1. lanthanum iridium silicide (La₂IrSi) (Amm2, orthorhombic), (100) facet: ML-RPBE adsorption energy of H by RPBE -0.64 eV
2. AgGa₅Se₄S₄ (P4̄2m, tetragonal): ML-DD-r²SCANH with spin-orbit coupling estimated band gap 1.98 eV